This document contains no calculations or measurements, only machine-learned estimates of what each named method would give. Some random noise has been added.

For the defect-defect binding energy for the nearest-neighbour configuration of Si at a site normally held by O and one S atom in place of a host O atom in quartz-type GeO2 (remark: all defects neutral), the estimated HSE06 value is about -0.2 eV.
At the estimated HSE06 level, the pair binding strength (energy by which the neutral pair lies below its separate neutral constituents) for the nearest-neighbour pair of Cd substituting for Mg and one Cr atom in place of a host Mg atom in MgO is 1.20 eV.
System: a defect pair in rhombohedral LaAlO3 with the Ba-on-Al substitution next to the Ni_i defect; functional: estimated HSE06; neutral-state binding energy: 4.47 eV.
The estimated HSE06 functional places the complex binding energy (sum of the two neutral formation energies minus that of the neutral pair) for the Be_C substitutional defect and the Ag_i defect side by side in diamond at 9.9 eV.
When the first-neighbour pair formed by P occupying one O site and an extra Sc atom between lattice sites in wurtzite ZnO is treated with estimated HSE06, the pair stabilization energy (energy saved by combining two neutral defects into a neutral complex) is 2.4 eV.
For a defect pair in zinc-blende CdTe with the Ni_i defect next to the As_Cd substitutional defect (remark: all defects neutral), the pair binding energy at the estimated HSE06 level of theory is about 1.8 eV.
If you need the binding energy (energy released when two neutral defects form a neutral pair) for Pt occupying one Mo site with the Br-on-Se substitution as its nearest neighbour in monolayer MoSe2, estimated HSE06 gives 2.1 eV.
For a complex of Hf at a site normally held by W and Cl substituting for S at nearest-neighbour separation in WS2 (P63/mmc), the estimated HSE06 pair stabilization energy (energy saved by combining two neutral defects into a neutral complex) is 2.0 eV.
The estimated HSE06 functional places the defect-pair binding energy (all species neutral, positive for attraction) for the As_O substitutional defect in the first coordination shell of Ru at an interstitial site in LaAlO3 at 3.26 eV.
Method: estimated HSE06; property: binding energy; structure: the H_i defect immediately neighbouring the W interstitial in InGaZnO4 (remark: all defects neutral); value: 0.88 eV.
Entry for a pair of adjacent defects in bulk 2H-MoS2 comprising one F atom in place of a host S atom and one Cu atom in place of a host Mo atom: estimated HSE06 association energy (energy released on pairing, with all species neutral) = about 1.61 eV.
In the estimated HSE06 description of the 1NN complex of Na at an interstitial site with a single Cu atom replacing Ga in wurtzite GaN, the pair binding energy (energy of the isolated neutral defects minus that of the neutral pair) is about 3.4 eV.
Density functional theory with estimated HSE06 puts the binding energy (drop in energy from two distant neutral defects to one neutral pair) for the first-neighbour pair formed by Cr on the Sn sublattice and interstitial Mn in SnO2 at 3.7 eV.
